In place of calculations or measurements, all entries below give a machine-learned model's estimate of what the named method would yield. Some random noise has been added.

If you need the incremental binding energy (separate cluster and interstitial minus the combined complex, all neutral) for the H interstitial held at a dopant-vacancy complex of composition GeV in Si, estimated HSE06 gives 2.27 eV.
Estimated HSE06 | one Cr atom in an interstitial position and a single N interstitial in adjacent positions in the Ge (Fd-3m) lattice | pair binding energy (energy of the isolated neutral defects minus that of the neutral pair) | 2.56 eV
The entry for a substitutional Se atom sitting between the Zn film and the Si(111) surface (remark: an idealized interface) records the estimated r2SCAN dopant segregation energy as about -2.50 eV.
The estimated r2SCAN+rVV10 value of the interfacial work of separation for the Pd(111)/anti-CdI2-type Ta2C(01-12) interface after the addition of P at 0.36 monolayer coverage (remark: this method has passed no lab check, and failed one on pairs that react) is 3.5 J/m².
The short answer is that the estimated HSE06 interstitial detachment energy (cost of moving the added interstitial far from the cluster, all species neutral) for a vacancy with two N on neighbouring lattice sites in silicon after capturing an extra Mn atom between lattice sites is 2.3 eV.
Density functional theory with estimated r2SCAN puts the best-site segregation energy (interface minus semiconductor interior) for the Ti_i defect where Pt2Sn3 meets Si(110) (remark: an idealized interface) at -1.71 eV.
For interstitial Sc immediately neighbouring one Cl atom in place of a host As atom in AlAs (F-43m), we find the estimated HSE06 neutral-pair binding energy (positive when the pair is more stable than its separate neutral parts) to be about 0.5 eV.
Evaluating the neutral-state binding energy for the nearest-neighbour configuration of interstitial Na and an extra F atom between lattice sites in α-Al2O3 with estimated HSE06 gives about 5.5 eV.
The estimated r2SCAN functional places the segregation energy (negative when the best interface site is more stable than a site inside the semiconductor) for the Zn_i defect at the interface of Si(111) with an overlayer of CrGe (FeSi type) (remark: an idealized interface) at -1.46 eV.
This section concerns the Nb_i defect held at a single Te4V defect in silicon, whose attachment energy (one extra neutral interstitial joining a neutral cluster, positive if bound) in estimated HSE06 is 0.04 eV.
For Hf(0001)/Pd2Si(11-21) (Fe2P structure) with an amount of S equivalent to 1 ML between film and substrate (remark: this method has passed no lab check, and failed one on pairs that react), the film-substrate work of separation (including relaxation, with the impurity remaining on the surface where it is more stable) expected from estimated r2SCAN+rVV10 is 1.2 J/m².
With estimated r2SCAN, the segregation energy (dopant energy at the best interface site minus that inside the semiconductor) for the Ca2In/Ge(110) interface with one F atom in an interstitial position (remark: an idealized interface) is -3.2 eV.
In this work, the segregation energy (energy change on moving the dopant from inside the semiconductor to its most stable interface site) for Sb substituting for Si at the Si(111) face beneath a layer of NiGe (remark: an idealized interface) at the estimated r2SCAN level is -0.90 eV.
According to estimated HSE06, the pairing energy (isolated neutral defects minus neutral pair, positive if bound) for the nearest-neighbour configuration of the As_Zn substitutional defect and interstitial Cl in ZnO equals 3.8 eV.
Note that the estimated HSE06 binding energy (neutral pair relative to its separate neutral parts, positive if bound) for Bi at a site normally held by C as a nearest neighbour of an extra Zn atom between lattice sites in SiC (P63mc) is about 0.02 eV.
The estimated r2SCAN functional places the segregation energy (dopant energy at the best interface site minus that inside the semiconductor) for Rh on Si(001) with N at an interstitial site at the interface (remark: an idealized interface) at -1.1 eV.
